Estimates for ideal, clean interfaces

formula	theory	remark	ideal work of separation [J m⁻²]
Pm-3m ZrRh3(110) on R-3m PdCoO2(01-12)	ML-estimated r2SCAN+rVV10	-	2.9
Pm-3m Pd3Sn(111) on P-3m1 ZrSe2(0001)	ML-estimated r2SCAN+rVV10	this method failed a lab check: work of separation	0.9
BaGeF6(10-10)/Rb2PbCl6(100) junction	ML-estimated r2SCAN+rVV10	-	0.4
BaHBr(001)/KCl(110) junction	ML-estimated r2SCAN+rVV10	-	0.2
RuO2(100)/HfS2(0001) junction	ML-estimated r2SCAN+rVV10	this method failed a lab check: work of separation	0.3
VB(010)/PdAs2(110) junction	ML-estimated r2SCAN+rVV10	-	3.6
P-3m1 MgBr2(0001) on Pna21 MgGeN2(100)	ML-estimated r2SCAN+rVV10	-	0.3
Sr(111)/ZrN(001)	ML-estimated r2SCAN+rVV10	this method has passed no lab check, and failed one on pairs that react	1
Ta(110)/Mo2C(110)	ML-estimated r2SCAN+rVV10	this method has passed no lab check, and failed one on pairs that react	4.7
Nb5Si3(101)/monoclinic MoO2(100) junction	ML-estimated r2SCAN+rVV10	-	2.8
I41md NbP(001) on F-43m InSb(100)	ML-estimated r2SCAN+rVV10	this method failed a lab check: work of separation	3
Mo2B(001)/Sr3SnO(100) junction	ML-estimated r2SCAN+rVV10	-	2.1